Machine-learning estimates, not calculations

compound; space group; system; functional; remark; result
monoclinic HfO2; P21/c; Cu_Hf substitutional defect immediately neighbouring C at a site normally held by O; ML-estimated HSE06; -; binding energy of the complex formed via C_O(+2) + Cu_Hf(-2) → C_O–Cu_Hf(0) 4.15 eV
orthorhombic Si2N2O; -; complex of Cu in place of one Si atom and interstitial Be; ML-HSE06; shallow levels aren't counted; -2/-3 charge-state transition energy above the VBM 5.79 eV
CdTe; -; B(i) in charge state -1, zinc-blende; surrogate HSE06; -; hopping barrier for long-range diffusion 0.9 eV
diamond-cubic Ge; Fd-3m; nearest-neighbour pair of one Al atom in place of a host Ge atom and substitutional Te on the Ge site; ML-HSE06; -; pair binding energy (Al_Ge(-1) + Te_Ge(+2) → Al_Ge–Te_Ge(+1)) 0.84 eV
anatase TiO2; -; P in place of one Ti atom paired with a K interstitial; ML-HSE06; -; binding energy of the complex formed via P_Ti(+1) + K_i(+1) → P_Ti–K_i(+2) 0.19 eV
monoclinic gallium oxide; -; vanadium interstitial defect neighboring an Y-on-Ga substitution; ML-estimated HSE06; shallow levels aren't counted; double donor level (+2/+1) above Ev 3.11 eV
BeO; -; Nb_Be–V_Be complex [+1], wurtzite; ML-estimated r2SCAN; -; migration enthalpy 2.78 eV
β-Si3N4; -; Ti replacing a Si atom beside Sn substituting for Si; ML-HSE06; -; defect-pair binding energy for Sn_Si(-2) + Ti_Si(-1) → Sn_Si–Ti_Si(-3) -0.58 eV
ZrSiO4; I41/amd; As on O's site next to N on O's site; surrogate HSE06; shallow levels aren't counted; transition level above valence band (+2/+1) 2.52 eV
ZrO2; P42/nmc; vanadium migration by the interstitial mechanism, tetragonal, charge +5; ML-r2SCAN; -; migration barrier 2.36 eV
In2O3; Ia-3; interstitial Ta diffusion, bixbyite, charge +3; surrogate r2SCAN; -; rate-limiting migration barrier 1.71 eV
TaN; P-6m2; Pd_N–V_N pair, WC-type; surrogate r2SCAN; -; migration barrier 4.2 eV
rock-salt MgO; -; Sc occupying one Mg site as a nearest neighbour of Lu occupying one Mg site; ML-HSE06; -; association energy for Lu_Mg(0) + Sc_Mg(0) + e⁻ → Lu_Mg–Sc_Mg(-1) 0.7 eV
bulk hexagonal BN; -; first-neighbour pair formed by Zn occupying one B site and B substituting for N; estimated HSE06; -; binding energy of the complex formed via B_N(-2) + Zn_B(-1) → B_N–Zn_B(-3) -1.28 eV
Hf0.5Zr0.5O2 in hafnia's polar orthorhombic form, with Hf and Zr in alternate (001) planes; -; complex of Al substituting for Hf and a Zn_Hf substitution; estimated HSE06; -; reaction energy gain for Al_Hf(0) + Zn_Hf(0) → Al_Hf–Zn_Hf(0) 1.21 eV
GaSb; F-43m; migration of interstitial Ta, zinc-blende, charge +2; surrogate r2SCAN; -; migration barrier 1.64 eV